compound; symmetry; case; functional; energy to exchange two nearby atoms [eV]
YMg2P2; P-3m1; P and Y on each other's sites, charge: 0; ML-r2SCAN+rVV10; 6.5
Mn3Se2; R32; Mn and Se on each other's sites, charge: 0; ML-DFT (r2SCAN); 5.4
CoScIrO6; P-31c; Co_Sc–Sc_Co double antisite, charge: 0; ML-DFT (r2SCAN); 0.7
Hf3Bi; P4/mmm; Hf_Bi–Bi_Hf double antisite, charge: 0; ML-DFT (r2SCAN); 1.5
CaPbSi2O6; C2/c; Ca_Pb–Pb_Ca double antisite, charge: 0; ML-DFT (r2SCAN); 0.2
Mg3ZnIn; C2/m; In_Zn–Zn_In double antisite, charge: 0; ML-DFT (r2SCAN); 0.0
Pd5Te; Cmmm; Pd_Te–Te_Pd double antisite, charge: 0; ML-DFT (r2SCAN); 1.3
Cu3Ge2Se2; R-3m; Cu_Ge–Ge_Cu double antisite, charge: 0; ML-DFT (r2SCAN); 1.0